These calculated values have been blurred a little, so none is exact

When Cr atom at an interstitial site, q = +3 in Al2O3 (R-3c) (corundum, unpaired electrons: 3) is calculated with approximate r2SCAN (remark: 1 of the search's elastic bands or relaxations gave no result, which could hide a lower path), the hopping barrier for long-range diffusion (along [0 0 1]) is 3.08 eV.

We ran approximate HSE06 on the S_O substitutional defect as a nearest neighbour of one Ti atom in place of a host Ga atom in β-Ga2O3 and found that its binding energy (positive if they attract) (S_O(0) + Ti_Ga(0) → S_O–Ti_Ga(0)) is -0.27 eV.

When the B_Ga-N_i pair in wurtzite GaN (P63mc) is calculated with approximate HSE06, the (+1/0) level measured from the valence band maximum is 1.51 eV.

We ran approximate HSE06 on Mg on Hf's site next to interstitial H in monoclinic HfO2 (P21/c) and found that its binding energy in the neutral charge state is 4.56 eV.

When F_O with a neighbouring V_O, q = +3 in tetragonal ZrO2 is calculated with approximate HSE06 (remark: The guest and the vacancy have formal charges of one sign, so they may repel, and be kept together only by the definition), the migration enthalpy (within the (0 0 1) plane) is 0.68 eV.

When a complex of an extra, interstitial nitrogen atom and interstitial oxygen in 4H-SiC is calculated with approximate HSE06 (remark: N_i–O_i can rearrange into a lower defect; N_i can rearrange into a lower defect), the stabilization energy of the pair in N_i(+1) + O_i(+1) → N_i–O_i(+2) is 1.93 eV.